Predictions of a model fitted to DFT for real and hypothetical materials (not calculations)

ML-DFT-HSE06 run on melt-quenched amorphous Si19.6Sc16.4Ti4O36.6N23.4 (remark: a learned potential made the glass) finished: predicted band gap including tail states = 3.39 eV
ML-DFT-r2SCAN run on melt-quenched amorphous Sc-Al-Si-O (cation ratio Sc:Al:Si = 53:29:18) (remark: a learned potential made the glass) finished: predicted band gap including tail states = 4.21 eV
ML-DFT-HSE06 run on amorphous La48Si40Ti12 oxynitride with 23% N (remark: a learned potential made the glass) finished: predicted band gap including tail states = 3.85 eV
ML-r2SCAN+D3 run on melt-quenched amorphous gallium-germanium-silicon-tellurium (13 at.% Ga, 15 at.% Ge, 23 at.% Si and 49 at.% Te) (remark: a learned potential made the glass) finished: predicted band gap (tail states excluded) = 1.26 eV
ML-DFT-r2SCAN run on melt-quenched amorphous Si-La-Sr-O (cation ratio Si:La:Sr = 49:41:10) (remark: a learned potential made the glass) finished: predicted band gap including tail states = 4.50 eV
ML-DFT-HSE06 run on melt-quenched amorphous silicon-antimony-selenium (16 at.% Si, 41 at.% Sb and 43 at.% Se) (remark: a learned potential made the glass) finished: predicted band gap (tail states excluded) = 1.69 eV
ML-DFT-HSE06 run on melt-quenched amorphous Al17.7Si15.8La5.9O47.9N12.7 (remark: a learned potential made the glass) finished: predicted band gap including tail states = 4.44 eV
ML-DFT-HSE06 run on melt-quenched amorphous Al-Si-Ti-O (cation ratio Al:Si:Ti = 74:23:3) (remark: a learned potential made the glass) finished: predicted band gap including tail states = 4.75 eV
ML-DFT-HSE06 run on melt-quenched amorphous Si-Al-Y-O (cation ratio Si:Al:Y = 47:29:24) (remark: a learned potential made the glass) finished: predicted band gap including tail states = 5.72 eV
ML-DFT-HSE06 run on melt-quenched amorphous Sc-Y-Si-O (cation ratio Sc:Y:Si = 45:34:21) (remark: a learned potential made the glass) finished: predicted band gap including tail states = 5.35 eV
ML-DFT-HSE06 run on melt-quenched amorphous Al-Si-Ti-O (cation ratio Al:Si:Ti = 52:40:8) (remark: a learned potential made the glass) finished: predicted band gap including tail states = 4.55 eV
ML-r2SCAN+D3 run on melt-quenched amorphous germanium-silicon-tellurium-selenium (17 at.% Ge, 30 at.% Si, 24 at.% Te and 29 at.% Se) (remark: a learned potential made the glass) finished: predicted band gap (tail states excluded) = 1.50 eV
ML-DFT-r2SCAN run on melt-quenched amorphous Si27.4Al10.6O44.6N17.4 (remark: a learned potential made the glass) finished: predicted band gap including tail states = 3.83 eV
ML-DFT-r2SCAN run on amorphous Sb59La26Ti15 oxynitride with 34% N (remark: a learned potential made the glass) finished: predicted band gap including tail states = 2.19 eV
ML-DFT-HSE06 run on melt-quenched amorphous Ge-Ta-O (cation ratio Ge:Ta = 54:46) (remark: a learned potential made the glass) finished: predicted band gap including tail states = 4.84 eV
ML-DFT-HSE06 run on melt-quenched amorphous gallium-germanium-sulfur (4 at.% Ga, 11 at.% Ge and 85 at.% S) (remark: a learned potential made the glass) finished: predicted band gap (tail states excluded) = 2.93 eV
ML-r2SCAN+D3 run on melt-quenched amorphous arsenic-antimony-tellurium (10 at.% As, 17 at.% Sb and 73 at.% Te) (remark: a learned potential made the glass) finished: predicted band gap (tail states excluded) = 0.86 eV
ML-DFT-HSE06 run on amorphous Ga47Y31Mg22 oxynitride with 36% N (remark: a learned potential made the glass) finished: predicted band gap including tail states = 3.33 eV
ML-DFT-HSE06 run on melt-quenched amorphous Y-Si-Ti-Al-O (cation ratio Y:Si:Ti:Al = 44:37:10:9) (remark: a learned potential made the glass) finished: predicted band gap including tail states = 4.80 eV
ML-DFT-HSE06 run on melt-quenched amorphous germanium-silicon-selenium (11 at.% Ge, 22 at.% Si and 67 at.% Se) (remark: a learned potential made the glass) finished: predicted band gap (tail states excluded) = 2.64 eV
ML-DFT-HSE06 run on amorphous Si52Ti48 oxynitride with 37% N (remark: a learned potential made the glass) finished: predicted band gap including tail states = 2.88 eV
ML-DFT-HSE06 run on amorphous Si82La13Al5 oxynitride with 37% N (remark: a learned potential made the glass) finished: predicted band gap including tail states = 4.43 eV
ML-DFT-HSE06 run on melt-quenched amorphous Si22.4Ta9.6Y3.6O45.1N19.3 (remark: a learned potential made the glass) finished: predicted band gap including tail states = 3.59 eV
ML-DFT-HSE06 run on melt-quenched amorphous Si-Al-Ti-O (cation ratio Si:Al:Ti = 58:32:10) (remark: a learned potential made the glass) finished: predicted band gap including tail states = 4.55 eV
ML-r2SCAN+D3 run on melt-quenched amorphous germanium-silicon-tellurium (4 at.% Ge, 8 at.% Si and 88 at.% Te) (remark: a learned potential made the glass) finished: predicted band gap (tail states excluded) = 0.95 eV
ML-r2SCAN+D3 run on melt-quenched amorphous arsenic-selenium (33 at.% As and 67 at.% Se) (remark: a learned potential made the glass) finished: predicted band gap (tail states excluded) = 1.66 eV
ML-DFT-r2SCAN run on melt-quenched amorphous La-Ti-Sr-Sc-O (cation ratio La:Ti:Sr:Sc = 64:16:11:9) (remark: a learned potential made the glass) finished: predicted band gap including tail states = 3.66 eV
ML-r2SCAN+D3 run on amorphous As29Si14S34Te23 (remark: a learned potential made the glass) finished: predicted band gap (tail states excluded) = 1.61 eV
ML-DFT-HSE06 run on amorphous Sc86Al14 oxynitride with 32% N (remark: a learned potential made the glass) finished: predicted band gap including tail states = 3.66 eV
ML-DFT-r2SCAN run on melt-quenched amorphous Al/La-doped SiO2 (4 cation % Al and 4 cation % La) (remark: a learned potential made the glass) finished: predicted band gap including tail states = 4.90 eV
ML-DFT-HSE06 run on melt-quenched amorphous Mg23.7Si21O34.9N20.5 (remark: a learned potential made the glass) finished: predicted band gap including tail states = 4.01 eV
ML-DFT-r2SCAN run on melt-quenched amorphous Si-Y-Ta-O (cation ratio Si:Y:Ta = 41:34:25) (remark: a learned potential made the glass) finished: predicted band gap including tail states = 4.10 eV